Surrogate-model predictions

* Pm-3m ScPt3(110) on Fd-3m MgAl2O4(110): ML-predicted r2SCAN+rVV10 (remark: this method failed a lab check: work of separation) interface separation energy 1.8 J m-2
* tetragonal BaO2(001) on top of cubic C(100): ML-predicted r2SCAN+rVV10 interface separation energy 1.2 J m-2
* Cmcm ZrSi2(021) on Im-3m W(110): ML-predicted r2SCAN+rVV10 interface separation energy 4.1 J m-2
* B2 TbZn(100) on top of L12 Ni3Si(110): ML-predicted r2SCAN+rVV10 interface separation energy 4.2 J m-2
* Pt(111) bonded to Mg-terminated aluminium diboride-structured MgB2(0001): ML-predicted r2SCAN+rVV10 (remark: this method has passed no lab check, and failed one on pairs that react) work of interfacial separation per unit area 4.3 J m-2
* trigonal NiTe2(0001) on top of cubic Fe(110): ML-predicted r2SCAN+rVV10 interface separation energy 2.3 J m-2
* tetragonal NbAs(101) on top of cubic LaTe(100): ML-predicted r2SCAN+rVV10 interface separation energy 2 J m-2
* hexagonal LiPd(0001) on top of cuprite Cu2O(110): ML-predicted r2SCAN+rVV10 (remark: this method failed a lab check: work of separation) interface separation energy 2 J m-2
* SnSe(010) (Cmcm) on top of rhombohedral RbHoSe2(10-11): ML-predicted r2SCAN+rVV10 interface separation energy 0.3 J m-2
* Pm-3m KMgH3(110) on Fm-3m K2O(111): ML-predicted r2SCAN+rVV10 interface separation energy 0.3 J m-2
* rosiaite-type PbSb2O6(10-11) on top of tetragonal Ga2Te5(100): ML-predicted r2SCAN+rVV10 interface separation energy 0.4 J m-2
* Ta(110) bonded to rock salt-structured NaF(001): ML-predicted r2SCAN+rVV10 (remark: this method failed a lab check: a work of adhesion's change between two substrates) work of interfacial separation per unit area 0.5 J m-2
* tetragonal WSi2(001) on top of orthorhombic CuSe2(010): ML-predicted r2SCAN+rVV10 interface separation energy 1.4 J m-2
* Pmmn Ag3Sn(100) on Fm-3m Cu(110): ML-predicted r2SCAN+rVV10 interface separation energy 2.4 J m-2
* RuAl(110) bonded to rutile-structured MgF2(100): ML-predicted r2SCAN+rVV10 (remark: this method failed a lab check: a work of adhesion's change between two substrates) work of interfacial separation per unit area 0.4 J m-2
* R-3c RhF3(01-12) on Pnnm FeP2(010): ML-predicted r2SCAN+rVV10 interface separation energy 2.1 J m-2
* cubic NbRuSb(100) on top of cubic ZnTe(110): ML-predicted r2SCAN+rVV10 interface separation energy 1 J m-2
* hexagonal Tm(10-11) on top of tetragonal TaAs(103): ML-predicted r2SCAN+rVV10 interface separation energy 3.1 J m-2
* cubic CoAl(111) on top of hexagonal PtSb(10-10): ML-predicted r2SCAN+rVV10 interface separation energy 2.7 J m-2
* tetragonal Ta5Ge3(110) on top of trigonal ThCu2P2(0001): ML-predicted r2SCAN+rVV10 (remark: this method failed a lab check: work of separation) interface separation energy 2.6 J m-2
* tetragonal Co2B(110) on top of cubic NbO(100): ML-predicted r2SCAN+rVV10 interface separation energy 4.6 J m-2
* TiAl(101) bonded to GeO2(0001) (quartz type): ML-predicted r2SCAN+rVV10 (remark: this method failed a lab check: a work of adhesion's change between two substrates) work of interfacial separation per unit area 1.3 J m-2
* cubic BaNbO3(110) on top of NaCl-type LiI(110): ML-predicted r2SCAN+rVV10 (remark: this method failed a lab check: work of separation) interface separation energy 1.3 J m-2
* orthorhombic CaH2(011) on top of rhombohedral Ba3Nb2O8(01-12): ML-predicted r2SCAN+rVV10 interface separation energy 1 J m-2
* P3121 AlPO4(0001) on P312 SrGeTeO6(0001): ML-predicted r2SCAN+rVV10 interface separation energy 2 J m-2
* Cu(111) bonded to La-terminated X1 oxyorthosilicate-structured La2SiO5(010): ML-predicted r2SCAN+rVV10 (remark: this method failed a lab check: a work of adhesion's change between two substrates) work of interfacial separation per unit area 0.9 J m-2
* Ce(001) bonded to C49-structured HfSi2(111): ML-predicted r2SCAN+rVV10 (remark: this method has passed no lab check, and failed one on pairs that react) work of interfacial separation per unit area 3 J m-2
* P63/mmc Ti2GaN(0001) on P6/mmm YGa2(10-11): ML-predicted r2SCAN+rVV10 interface separation energy 3.4 J m-2
* Im-3m Nb(100) on P63/mmc MnSb(10-10): ML-predicted r2SCAN+rVV10 interface separation energy 2.9 J m-2
* face-centered cubic Th(100) on top of cubic NaF(100): ML-predicted r2SCAN+rVV10 (remark: this method failed a lab check: work of separation) interface separation energy 0.4 J m-2
* P43212 Cu2S(101) on C2/m Gd3BiO3(100): ML-predicted r2SCAN+rVV10 interface separation energy 1.1 J m-2
* tetragonal NbRu(101) on top of body-centered cubic Li(100): ML-predicted r2SCAN+rVV10 interface separation energy 2.1 J m-2